{"compound": "trigonal Ni8CoFe5Zr2Mg2", "space_group": "P-3m1", "method": "ML-r2SCAN meta-GGA", "unscreened Drude plasma frequency ħω_p [eV]": 3.47}
{"compound": "orthorhombic AgNi9Os2", "space_group": "Imma", "method": "ML-r2SCAN meta-GGA", "elastic anisotropy (universal index)": 0.64}
{"compound": "tetragonal Ga2AgIrY", "space_group": "P4/mmm", "method": "ML-r2SCAN meta-GGA", "Debye temperature [K]": 266}
{"compound": "monoclinic In2Rh3Nd", "space_group": "C2/m", "method": "ML-r2SCAN meta-GGA", "average volume per atom [A^3/atom]": 19.1}